Surrogate-model predictions for real and hypothetical materials:

* mercury in silver at 800 K: ML-r²SCAN free energy of segregation to grain boundaries -0.13 eV
* Mo in Al at 650 K: ML-r²SCAN free energy of segregation to grain boundaries -0.34 eV